At the ML-r2SCAN level, Zn6Si2N (Fm-3m) shows an electrical resistivity at 300 K of 31 uOhm cm.
At the ML-r2SCAN level, the (11-26) surface plane of O6 V1 Zr3 (R-3) shows a specific surface energy of 1.3 J m-2.
At the ML-r2SCAN+rVV10 level, P63/mmc Li3P(10-11) on Imma NiFe2O4(011) [spinel (111)] (remark: this method failed a lab check) shows a work of separation of 1.9 J m-2.
According to ML-HSE06, Ag2TiF6 (P42/mnm) has an electronic part of the relative permittivity (εel) of 2.6.
At the ML-r2SCAN+rVV10 level, the (111) surface plane of P1 Pb1 Te2 (Pm) shows a specific surface energy of 0.3 J m-2.
According to ML-r2SCAN, Ba7 Bi3 O2 (I4/mmm) has a formation energy of -1.7 eV atom⁻¹.
According to ML-r2SCAN+rVV10, bilayer Ni3Si2O5(OH)4 (remark: this method failed a lab check) has a work of separation of 0.50 J m-2.
According to ML-r2SCAN, Ca3 Co1 N7 Zr3 (C2/m) has a B0 of 167 GPa.
According to ML-r2SCAN, C43Si57 glass (2.380 g/cc) (remark: a learned potential made the glass) has a dielectric constant κ (static) of 14.
According to ML-RPBE, the (041) surface of YB2C2 (Pbam) has an adsorption energy of atomic oxygen at the GGA-RPBE level of -1.9 eV.
At the ML-r2SCAN with hybrid band edges level, amorphous Hf0.7Ti0.3O2 on monolayer WS2 (remark: a learned potential made the glass; this method failed a lab check) shows an electron tunneling barrier of 1.1 eV.
At the ML-r2SCAN+rVV10 with HSE06 band edges level, a cubic Na2S(110)/cubic Ge(111) stack, coincidence cell 3 shows a VBO (film relative to the substrate) of -2.9 eV.